Machine-learning estimates, not calculations

At the ML-predicted HSE06 level, antimony in place of one lanthanum atom paired with a F_i interstitial in rhombohedral LaAlO3 shows a binding energy for Sb_La(0) + F_i(-1) → Sb_La–F_i(-1) of 0.46 eV.
At the ML-predicted HSE06 level, oxygen at an arsenic site beside a sodium atom occupying a gallium site in zinc-blende GaAs shows a pair binding energy at total charge -1 of 2.02 eV.
At the surrogate HSE06 level, the Fe_La-N_O complex in A-La2O3 (remark: shallow levels aren't counted) shows a transition level below conduction band (-3/-4) of 0.31 eV.
According to estimated HSE06, a Hf_O substitution next to a Zr atom occupying a Hf site in monoclinic HfO2 has a Fermi-level-dependent binding energy at the conduction band's bottom of 0.44 eV.
At the estimated r2SCAN level, diffusing Ge interstitials, q = 0 in GaN [P63mc] (wurtzite) shows a migration energy of 1.12 eV.
According to ML-predicted HSE06, P at a site normally held by Ge and interstitial Li on neighbouring sites in diamond-cubic Ge [Fd-3m] has a binding energy evaluated at the valence band's top of -0.38 eV.
At the ML-estimated HSE06 level, an extra, interstitial C atom beside substitutional Li on the Zn sublattice in wurtzite ZnO shows a E_B (neutral) of 2.91 eV.
At the ML-estimated HSE06 level, Ge on C's site next to interstitial F in diamond shows a binding energy (positive if they attract) (Ge_C(0) + F_i(-1) + h⁺ → Ge_C–F_i(0)) of 0.41 eV.
At the surrogate HSE06 level, Ca on Al's site next to interstitial Cr in corundum (Al2O3) shows a binding energy (attraction positive) for Ca_Al(-1) + Cr_i(+1) → Ca_Al–Cr_i(0) of 0.71 eV.
According to estimated HSE06, a complex of Y substituting for Al and a Na interstitial in wurtzite AlN has a binding energy of the complex formed via Y_Al(0) + Na_i(+1) → Y_Al–Na_i(+1) of 0.19 eV.
According to surrogate r2SCAN, Fe atom at an interstitial site [+2] in litharge-type SnO has a migration barrier of 0.65 eV.
At the ML-predicted HSE06 level, Br on the P site paired with an O atom occupying a P site in zinc-blende GaP shows a binding energy, neutral complex from neutral partners of 1.19 eV.
At the surrogate HSE06 level, the Fe_Ti-Mg_Ti pair in tetragonal SrTiO3 [I4/mcm] shows an energy lowering upon pairing, Fe_Ti(-2) + Mg_Ti(-2) → Fe_Ti–Mg_Ti(-4) of -0.29 eV.
According to estimated HSE06, phosphorus replacing a silicon atom paired with tungsten replacing a zirconium atom in ZrSiO4 [I41/amd] has a pair binding energy (P_Si(+1) + W_Zr(+2) → P_Si–W_Zr(+3)) of -0.53 eV.
At the estimated r2SCAN level, the +4 state of the Hf interstitial in zinc-blende BAs shows a migration barrier of 2.9 eV.
According to ML-predicted HSE06, the nearest-neighbour pair of one Ti atom in place of a host Si atom and Al occupying one Si site in orthorhombic Si2N2O has a binding energy at E_F = the valence band's top of 0.26 eV.